tetragonal ordered In₀.₅Ga₀.₅Sb (P-4m2); ML-r²SCAN+rVV10 and r²SCAN; hole polaron binding: 1.9 meV
LiAl5Si3PS11 (P-31m); ML-r²SCAN+rVV10 and r²SCAN; hole polaron binding: 83 meV
rhombohedral Bi₂ZnRb₄ (R-3m); ML-r²SCAN+rVV10 and r²SCAN; hole polaron binding: 40 meV
orthorhombic VNa₃O₄ (Imma); ML-r²SCAN+rVV10 and r²SCAN; hole polaron binding: 365 meV
tetragonal Co₂Sr₅O₈ (I4/mmm); ML-DFT (r2SCAN); hole polaron binding: 211 meV
HfTi2Pd4Sb4 (I-42m); ML-DFT (r2SCAN); hole polaron binding: 4 meV
Ba4GeO6 (R-3c); ML-DFT (r2SCAN); hole polaron binding: 235 meV
orthorhombic BiAcS₃ (Cmcm); ML-DFT (r2SCAN); hole polaron binding: 51 meV
Mg9Sn2B3P3O12 (P63/mmc); ML-DFT (r2SCAN); hole polaron binding: 227 meV
Cs2Ba7ZrCu7Sb9 (P-1); ML-r²SCAN+rVV10 and r²SCAN; hole polaron binding: 12 meV
orthorhombic ordered MgSe₀.₈S₀.₂ (Immm); ML-DFT (r2SCAN); hole polaron binding: 84 meV
Mg6TeS5 (Fddd); ML-DFT (r2SCAN); hole polaron binding: 100 meV
tetragonal CeCaP₂ (I4₁/amd); ML-DFT (r2SCAN); hole polaron binding: 25 meV
monoclinic AgY₂KS₄ (P2); ML-DFT (r2SCAN); hole polaron binding: 79 meV
Ag3NbSe4 (P-43m); ML-r²SCAN+rVV10 and r²SCAN; hole polaron binding: 5 meV
monoclinic WMg₃O₆ (P2₁/c); ML-DFT (r2SCAN); hole polaron binding: 369 meV